These calculated values have been blurred a little, so none is exact

Within approximate HSE06, S occupying one O site with S at a site normally held by O as its nearest neighbour in monoclinic HfO2 (remark: a level of S_O–S_O may be missing) is found to have an energy lowering upon pairing, S_O(0) + S_O(0) → S_O–S_O(0) of 0 eV.

C at an interstitial site and a single Al atom replacing Si side by side in 4H-SiC was studied in approximate HSE06, where its energy released by the reaction Al_Si(-1) + C_i(+1) → Al_Si–C_i(0) equals 1.02 eV.

S replacing a Si atom next to a Te_Si substitution in silicon was studied in approximate HSE06, where its pair binding energy for a Fermi level at the conduction band's bottom equals 2.09 eV.

Within approximate HSE06, a complex of the O interstitial and the Ga-on-Al substitution at nearest-neighbour separation in α-Al2O3 [R-3c] (remark: the host may rearrange around Ga_Al–O_i(+2)) is found to have a fixed-charge binding energy (q = +2) of -0.51 eV.

Within approximate HSE06, interstitial F paired with the B-on-Si substitution at nearest-neighbour distance in alpha-quartz SiO2 (remark: B_Si–F_i can rearrange into a lower defect; F_i can rearrange into a lower defect) is found to have an energy lowering upon pairing, B_Si(-1) + F_i(0) → B_Si–F_i(-1) of 0.52 eV.

Within approximate HSE06, the first-neighbour pair formed by N on the O sublattice and a single Ca atom replacing Ga in β-Ga2O3 [C2/m] is found to have a binding energy (Fermi level at the host's own trapped hole's level) of 0.72 eV.

The nearest-neighbour pair of one O atom in place of a host N atom and the V_N defect in wurtzite GaN [P63mc] was studied in approximate HSE06, where its complex binding energy with E_F at the valence band's top equals -1.54 eV.

N in place of one O atom beside substitutional Ge on the Zr sublattice in monoclinic ZrO2 was studied in approximate HSE06 (remark: the host may rearrange around Ge_Zr–N_O(+7); Ge_Zr–N_O(+7) may not be converged), where its energy gain upon Ge_Zr(+1) + N_O(+5) + h⁺ → Ge_Zr–N_O(+7) equals 1.61 eV.